Estimates for ideal, clean interfaces

compound & theory & remark & interface separation energy [J m-2] \\
\hline
P21/c Co2Al9(001) on I-42d CuAlS2(110) & estimated r2SCAN+rVV10 & this method failed a lab check: work of separation & 1.21 \\
monoclinic SrBi$_2$O$_4$ (100) covered by tetragonal V$_8$N (110) & estimated r2SCAN+rVV10 & this method failed a lab check: work of separation & 1.88 \\
hexagonal gallium nitride (10$\bar{1}$0) covered by tetragonal iron palladium (101) & estimated r2SCAN+rVV10 & this method failed a lab check: work of separation & 2.18 \\
tetragonal titanium aluminide (110) covered by orthorhombic scandium monogermanide (001) & estimated r2SCAN+rVV10 & - & 2.39 \\